Surrogate-model predictions

surrogate HSE06 run on In0.5Ga0.5As, with In and Ga in alternate (001) planes (the real alloy is mostly random), Si on the In sublattice next to a single Mo atom replacing Ga (remark: shallow levels aren't counted) finished: E(+2/+1) − E_VBM = 0.23 eV
surrogate HSE06 run on h-BN in P63/mmc, Nb occupying one B site with the Zr-on-B substitution as its nearest neighbour (remark: shallow levels aren't counted) finished: location of ε(+3/+2) above the valence band edge = 0.89 eV
ML-estimated HSE06 run on ferroelectric orthorhombic HfO2, Sr_Hf-K_i complex (remark: shallow levels aren't counted) finished: energy of the +1/-1 transition above the valence band top = 1.09 eV
ML-predicted HSE06 run on diamond (C), single Cr interstitial paired with Na at an interstitial site at nearest-neighbour distance (remark: shallow levels aren't counted) finished: transition level for +1/0 relative to the VBM = 3.48 eV
surrogate HSE06 run on wurtzite AlN, complex of an extra, interstitial chlorine atom and a hydrogen interstitial (remark: shallow levels aren't counted) finished: transition level for 0/-2 relative to the VBM = 4.13 eV
ML-predicted HSE06 run on rutile SnO2 in P42/mnm, Ge on Sn's site next to Ta on Sn's site (remark: shallow levels aren't counted) finished: transition level above valence band (+2/+1) = 0.05 eV
surrogate HSE06 run on monoclinic Ga2O3, Ba_Ga-C_Ga pair (remark: shallow levels aren't counted) finished: energy of the +2/+1 transition above the valence band top = 0.77 eV
estimated HSE06 run on alpha-quartz SiO2, Cd_Si-F_i complex (remark: shallow levels aren't counted) finished: ε(0/-1) above the valence band maximum = 1.51 eV
ML-HSE06 run on zinc-blende ZnTe, C_Zn-Ti_Zn pair (remark: shallow levels aren't counted) finished: position of the +2/0 level above the VBM = 0.82 eV
estimated HSE06 run on alpha-CaF2, Al on Ca's site next to Se on F's site (remark: shallow levels aren't counted) finished: ε(0/-2) above the valence band maximum = 9.09 eV
estimated HSE06 run on Si-I, first-neighbour pair formed by a single P atom replacing Si and an interstitial Li atom (remark: shallow levels aren't counted) finished: transition level above valence band (+2/0) = 0.87 eV
estimated HSE06 run on 2H-WS2, Mg on W's site next to interstitial Be (remark: shallow levels aren't counted) finished: (0/-1) level measured from the valence band maximum = 0.65 eV
ML-estimated HSE run on β-Si₃N₄, interstitial vanadium atom complexed with an interstitial oxygen atom (remark: shallow levels aren't counted) finished: transition level above valence band (-1/-2) = 5.12 eV
estimated HSE06 run on zinc-blende CdTe, complex of a single Mn atom replacing Cd and one O atom in an interstitial position at nearest-neighbour separation (remark: shallow levels aren't counted) finished: transition level above valence band (+1/0) = 0.28 eV
surrogate HSE06 run on 4H-SiC, C on Si's site next to Cl on Si's site (remark: shallow levels aren't counted) finished: location of ε(0/-1) above the valence band edge = 2.6 eV
ML-predicted HSE06 run on cuprite Cu2O, complex of Al substituting for Cu and one C atom in an interstitial position at nearest-neighbour separation (remark: shallow levels aren't counted) finished: position of the +1/0 level above the VBM = 0.79 eV
ML-estimated HSE06 run on zinc-blende InP in F-43m, Cd_In-Ga_P complex (remark: shallow levels aren't counted) finished: position of the +3/+1 level above the VBM = 0.41 eV
ML-HSE06 run on rhombohedral LaAlO3, B_La-B_La pair (remark: shallow levels aren't counted) finished: ε(+3/+2) referenced to the valence band edge = 0.25 eV
surrogate HSE06 run on 2H-MoS2 in P63/mmc, F in place of one S atom beside substitutional As on the Mo sublattice (remark: shallow levels aren't counted) finished: (0/-1) level measured from the valence band maximum = 1.14 eV
surrogate HSE06 run on wurtzite GaN, complex of a Fe_Ga substitution and an extra, interstitial Mn atom (remark: shallow levels aren't counted) finished: E(+1/0) − E_VBM = 2.21 eV
estimated HSE06 run on hexagonal La2O3, Ge on La's site next to interstitial Ni (remark: shallow levels aren't counted) finished: thermodynamic +2/+1 level above the valence band = 2.58 eV
ML-estimated HSE06 run on wurtzite ZnO in P63mc, Al_Zn-Zn_i pair (remark: shallow levels aren't counted) finished: thermodynamic charge transition level (+3/+1) from the valence band = 2.34 eV
ML-estimated HSE06 run on zinc-blende GaSb, complex of substitutional C on the Ga sublattice and Si substituting for Ga (remark: shallow levels aren't counted) finished: thermodynamic charge transition level (+2/0) from the valence band = 0.39 eV
ML-HSE06 run on cubic Sc2O3 in Ia-3, Te-on-O substitution immediately neighbouring B on the Sc sublattice (remark: shallow levels aren't counted) finished: +6/+4 level relative to the VBM = 0.21 eV
ML-HSE06 run on bixbyite In2O3, substitutional Fe on the In site directly beside N on the O sublattice (remark: shallow levels aren't counted) finished: +2/+1 ionization level above the VBM = 1.93 eV
ML-predicted HSE06 run on Hf0.5Zr0.5O2 in hafnia's polar orthorhombic form, with Hf and Zr in alternate (001) planes, Li at a Zr site paired with Y replacing a Zr atom (remark: shallow levels aren't counted) finished: E(-2/-4) − E_VBM = 1.95 eV
ML-HSE06 run on cubic BAs in F-43m, Zr substituting for B beside As substituting for B (remark: shallow levels aren't counted) finished: ε(+3/+2) − E_V = 0.37 eV
ML-predicted HSE06 run on monoclinic ZrO2, first-neighbour pair formed by the W_Zr substitutional defect and In on the Zr sublattice (remark: shallow levels aren't counted) finished: transition level above valence band (+1/0) = 3.17 eV
surrogate HSE06 run on MgO in Fm-3m, Al replacing a Mg atom paired with Sr on the Mg site (remark: shallow levels aren't counted) finished: ε(+1/-1) above the valence band maximum = 6.49 eV
ML-estimated HSE06 run on rutile TiO2, Br_O-S_O complex (remark: shallow levels aren't counted) finished: transition level above valence band (+8/+7) = 0.09 eV
estimated HSE06 run on bixbyite Y2O3, nearest-neighbor pair of a cobalt interstitial and a Co_i interstitial (remark: shallow levels aren't counted) finished: ε(+2/+1) above the valence band maximum = 3.91 eV
ML-estimated HSE06 run on zinc-blende GaAs in F-43m, nearest-neighbour configuration of Y substituting for Ga and substitutional Nb on the Ga site (remark: shallow levels aren't counted) finished: +2/+1 ionization level above the VBM = 0.42 eV